Output of a DFT surrogate for real and hypothetical materials (not first-principles results).

Formula	Symmetry	Theory	E_form [eV atom⁻¹]
MoLa3C3	P6_3/m	ML-r2SCAN	-0.32
Nb3FeLa4P4O4	P-42m	ML-r2SCAN	-2.20